| Formula | Space group | Method | Remark | Predicted volume deformation potential of the minimum direct band gap [eV] |
|---|---|---|---|---|
| Cs2AgMg(STiN)5 | Pmn21 | ML-r²SCAN | - | 0.46 |
| InLa3Li3NbS10 | I-4m2, tetragonal | ML-r²SCAN | - | 1.16 |
| BaInLaS4 | P2_1, monoclinic | ML-r2SCAN+rVV10 | - | 2.61 |
| TeOS | R3 | ML-r²SCAN | - | 1.47 |
| FeMgMn4O8 | P1, triclinic | ML-r2SCAN+U | - | 1.37 |
| YbGd3Nb9H3O21 | P-4m2 | ML-r²SCAN | - | 0.15 |
| F6KPb2Rb | F-43m, cubic | ML-r²SCAN | - | 2.72 |
| H9KLiTc | Pnma, orthorhombic | ML-r²SCAN | - | 0.69 |
| Dy2Se3 | Fddd, orthorhombic | ML-r²SCAN | 4f levels left out | 3.58 |
| MoNb2O8 | C2/m, monoclinic | ML-r²SCAN | - | -0.06 |
| C4H3KCl2O2S | P2/c | ML-r2SCAN+rVV10 | - | 0.72 |
| Ga2Se6Ti | P2_1, monoclinic | ML-r²SCAN | - | 0.79 |
| Ca3Fe2O6 | I4/mmm, tetragonal | ML-r2SCAN+U | - | 0.26 |
| Ca4Ge3O10 | Pbca, orthorhombic | ML-r²SCAN | - | -7.14 |
| BiInSe3 | Ama2, orthorhombic | ML-r2SCAN+rVV10 | - | 1.80 |
| Mg5N40Si2Sn3W20 | P-1, triclinic | ML-r2SCAN+U | - | 0.15 |
| Br3HMn | Pnma, orthorhombic | ML-r2SCAN+rVV10 | - | 1.72 |
| AgF12KNb2 | R-3, rhombohedral | ML-r²SCAN | - | 1.28 |
| Au3Ba4Bi2K2P | Fm-3m, cubic | ML-r2SCAN+rVV10 | - | -1.14 |
| Ca2O8Sn3 | C222_1, orthorhombic | ML-r2SCAN+U | - | -5.44 |
| CdCl2 | P4_2/mnm, tetragonal | ML-r2SCAN+rVV10 | - | -2.00 |
| Ba2LaNbO6 | R-3 | ML-r²SCAN | - | -2.19 |
| SrGeMoO6 | P3m1 | ML-r²SCAN | - | -0.45 |
| BaCa2O8V2 | R-3m, rhombohedral | ML-r²SCAN | - | -1.06 |
| CuLaSeTe | P2_1/c, monoclinic | ML-r2SCAN+rVV10 | - | 1.48 |
| Ga2MgO6Sn | C2/c, monoclinic | ML-r²SCAN | - | -4.91 |
| Al2Bi2Ca2HfTe16 | P-3, trigonal | ML-r2SCAN+rVV10 | - | 0.92 |
| Cs2P3 | Fmmm, orthorhombic | ML-r2SCAN+rVV10 | - | 0.51 |
| BaCu2O12Si4 | P-1, triclinic | ML-r²SCAN | - | -1.05 |
| Be3Ni2Se25Zn20 | P-1, triclinic | ML-r²SCAN | - | 0.42 |
| Ba4AsPO | I4mm | ML-r²SCAN | - | 1.63 |
| SiTe3 | R3, rhombohedral | ML-r2SCAN+rVV10 | - | 2.16 |